Machine-learning estimates for materials that may not exist (not simulated directly).

With ML-r2SCAN and PBEsol+U, we obtain for monoclinic Cu₄FeGe₂S₇ in C2 a lattice contribution to the permittivity ε_latt of 1.7.

With ML-r2SCAN+rVV10 and HSE06, we obtain for rhombohedral vanadium oxyhydroxide (VO(OH)) in R3m a lattice contribution to the permittivity ε_latt of 5.

Calculations on rhombohedral CoIn(BO₃)₂ in R3̄ with ML-r2SCAN+U and HSE06 yield a lattice contribution to the permittivity ε_latt of 4.5.

With ML-r2SCAN, we obtain for orthorhombic CaZnO₂ in Cmcm a lattice contribution to the permittivity ε_latt of 11.

With ML-r2SCAN and r2SCAN+rVV10, we obtain for TlTbS2 in R-3m a lattice contribution to the permittivity ε_latt of 15.

Calculations on triclinic Na₂Zn₃(P₂O₇)₂ in P1̄ with ML-r2SCAN yield a lattice contribution to the permittivity ε_latt of 5.

Calculations on hexagonal La₃AgGeSe₇ in P6₃ with ML-r2SCAN and r2SCAN+rVV10 yield a lattice contribution to the permittivity ε_latt of 8.

Calculations on triclinic K₂NiW₂O₈ in P1̄ with ML-r2SCAN+U and HSE06 yield a lattice contribution to the permittivity ε_latt of 5.

With ML-r2SCAN and r2SCAN+rVV10, we obtain for tetragonal Ca₂OF₂ in I4/mmm a lattice contribution to the permittivity ε_latt of 7.

With ML-r2SCAN, we obtain for takedaite (calcium orthoborate) a lattice contribution to the permittivity ε_latt of 7.

With ML-r2SCAN and r2SCAN+rVV10, we obtain for K2PoBr6 in P21/c a lattice contribution to the permittivity ε_latt of 3.9.

With ML-r2SCAN, we obtain for rhombohedral Li₄RuH₆ in R3̄c a lattice contribution to the permittivity ε_latt of 8.